# Machine-learning estimates

With ML-r2SCAN+rVV10 with HSE06 band edges, we obtain for N on Se's site in GeTeSe3 (C2/m) (in the growth that favours it most) (remark: further charges may be stable) a defect formation energy E^f for a mid-gap Fermi level of 2.78 eV.
Calculations on Be24Cr5Ga15Pt36 (P4/mmm) with ML-DFT (r2SCAN) yield a plasma energy of 3.25 eV.
With ML-r2SCAN, averaged at 300 K, over all directions, we obtain for trigonal MgHfN2 (P3m1) a direction-averaged hole mass of 0.90 mₑ.
Calculations on the junction between PbTiO3 and SrSn0.5Ti0.5O3 on NdScO3(001) with an ML model of a dielectric-dependent hybrid with spin–orbit coupling (remark: this method failed a lab check) yield a VBO (PbTiO3 − SrSn0.5Ti0.5O3) of 1.42 eV.
Calculations on the (121) facet of orthorhombic Y3Ga4Te4 (Immm) with ML-RPBE yield an oxygen adsorption energy calculated with the RPBE functional of -1.06 eV.
Calculations on trigonal MnGe35C36 (P3m1) with ML-DFT (r2SCAN) yield an enthalpy of formation of 0.16 eV atom⁻¹.
Calculations on the (20-1) facet of monoclinic Zn6Hf9N16 (C2/m) with ML-DFT (r2SCAN) yield an IP of 4.70 eV.
With ML-DFT (r2SCAN), we obtain for trigonal Rb2Cu3ScF12 (P-3m1) a predicted electronic band gap of 0.00 eV.
Calculations on the (010) facet of orthorhombic MoPt2Si3 (Pmc21) with ML-DFT-PBEsol yield a surface energy of 2.09 J/m^2.
With ML-r2SCAN+D3, we obtain for As12Ga8Se80 glass (remark: a learned potential made the glass) a formation energy per atom (ΔEf) of -0.06 eV atom⁻¹.
Calculations on the (010) facet of monoclinic ZnCoSi2 (P21) with ML-DFT (r2SCAN) yield a surface energy of 1.30 J/m^2.
With ML-DFT (LDA), we obtain for the (10-17) facet of rhombohedral Ba8Pd3Cu (R-3m) a surface energy of 0.38 J/m^2.
Calculations on CoRu2Ir3 (P21/m) with ML-DFT (r2SCAN) yield a plasma energy of 4.30 eV.
Calculations on the (110) facet of tetragonal Tl3AlS4 (I-42m) with ML-DFT (r2SCAN) yield a surface energy of 0.14 J/m^2.
With ML-r2SCAN with HSE06's shift, we obtain for amorphous Sb23Si18Te59 (remark: a learned potential made the glass; this method failed a lab check) a predicted optical band gap (Tauc) of 0.96 eV.
Calculations on the (010) surface of La2NiPd (P21/m) with ML-DFT (r2SCAN) yield a workfunction of 2.67 eV.